Machine-learning estimates, not calculations

- 4H-carborundum in P63mc, Ga–O complex (Ga_C–O_Si): ML-predicted HSE (remark: shallow levels aren't counted) (+/2+) CTL above the VBM 0.16 eV
- alpha-quartz silicon dioxide in P3221, N–Zn complex (N_O–Zn_Si): ML-predicted HSE (remark: shallow levels aren't counted) (−/0) CTL above the VBM 2.65 eV
- hexagonal gallium(III) nitride, Mg–vacancy complex (Mg_Ga–V_Ga): ML-predicted HSE (remark: shallow levels aren't counted) (0/+) CTL above the VBM 0.59 eV
- CuAu-I ordered In0.5Ga0.5As, Ba–N complex (Ba_Ga–N_i), alloy in an ordered configuration: ML-estimated HSE (remark: shallow levels aren't counted) (0/+) CTL above the VBM 0.09 eV
- ceria (cerium(IV) oxide), Re–vacancy complex (Re_Ce–V_O): ML-estimated HSE (remark: shallow levels aren't counted) (4+/5+) CTL above the VBM 2.13 eV
- ferroelectric orthorhombic hafnium dioxide, Na–Ni complex (Na_Hf–Ni_i): surrogate HSE (remark: shallow levels aren't counted) (−/0) CTL above the VBM 1.86 eV
- beta-trisilicon tetranitride, Sb–Si complex (Sb_Si–Si_N): ML-predicted HSE (remark: shallow levels aren't counted) (0/2+) CTL above the VBM 1.93 eV
- rutile (titania), N–Re complex (N_O–Re_Ti): ML-HSE (remark: shallow levels aren't counted) (−/0) CTL above the VBM 2.99 eV
- rutile SnO2 in P42/mnm, As on Sn's site next to P on O's site: ML-HSE (remark: shallow levels aren't counted) (2+/4+) CTL above the VBM 1.47 eV
- beta-gallia, Mn–N complex (Mn_Ga–N_O): ML-predicted HSE (remark: shallow levels aren't counted) (3+/5+) CTL above the VBM 0.55 eV
- CaF2 in Fm-3m, K on Ca's site next to interstitial N: ML-estimated HSE (remark: shallow levels aren't counted) (+/2+) CTL above the VBM 1.27 eV
- α-Al2O3 in R-3c, Be on Al's site next to P on Al's site: surrogate HSE (remark: shallow levels aren't counted) (2+/3+) CTL above the VBM 0.17 eV
- wurtzite aluminium nitride, Ge–I complex (Ge_Al–I_N): surrogate HSE (remark: shallow levels aren't counted) (−/0) CTL above the VBM 4.87 eV
- B1 magnesia, Zr–Zr complex (Zr_Mg–Zr_Mg): ML-HSE (remark: shallow levels aren't counted) (0/+) CTL above the VBM 5.51 eV
- bromellite (beryllia), Ti–Ni complex (Ti_Be–Ni_i): ML-estimated HSE (remark: shallow levels aren't counted) (2+/3+) CTL above the VBM 2.57 eV
- cubic boron monoarsenide in F-43m, As–Ni complex (As_B–Ni_i): surrogate HSE (remark: shallow levels aren't counted) (+/2+) CTL above the VBM 0.69 eV
- wurtzite zinc(II) oxide, Ag–F complex (Ag_Zn–F_i): ML-HSE (remark: shallow levels aren't counted) (2−/−) CTL above the VBM 1.89 eV
- c-elemental silicon, Co–Be complex (Co_Si–Be_i): surrogate HSE (remark: shallow levels aren't counted) (−/0) CTL above the VBM 0.95 eV
- A-lanthanum(III) oxide, F–Zr complex (F_O–Zr_La): ML-HSE (remark: shallow levels aren't counted) (2−/0) CTL above the VBM 5.03 eV
- C in Fd-3m, Sb on C's site next to interstitial H: estimated HSE (remark: shallow levels aren't counted) (+/2+) CTL above the VBM 1.13 eV
- ZrSiO4 in I41/amd, Ta on Si's site next to Ti on Zr's site: ML-estimated HSE (remark: shallow levels aren't counted) (3−/2−) CTL above the VBM 6.3 eV
- zircon-type hafnium orthosilicate, Ag–C complex (Ag_Hf–C_O): ML-HSE (remark: shallow levels aren't counted) (−/+) CTL above the VBM 3.03 eV
- monoclinic zirconium oxide, Hf–Re complex (Hf_Zr–Re_Zr): surrogate HSE (remark: shallow levels aren't counted) (0/+) CTL above the VBM 3.7 eV
- germanium-I, Te–Li complex (Te_Ge–Li_i): surrogate HSE (remark: shallow levels aren't counted) (+/3+) CTL above the VBM 0.44 eV